Estimated by a model fitted to DFT

| formula | symmetry | system | theory | remark | result |
|---|---|---|---|---|---|
| 4H-silicon carbide | - | Li–vacancy complex (Li_i–V_Si) | ML-estimated HSE06 hybrid DFT | shallow levels aren't counted | transition level below conduction band (0/-1) 1.64 eV |
| hexagonal La2O3 | P-3m1 | S on O's site next to Si on La's site | estimated HSE06 hybrid DFT | shallow levels aren't counted | transition level below conduction band (+5/+3) 3.67 eV |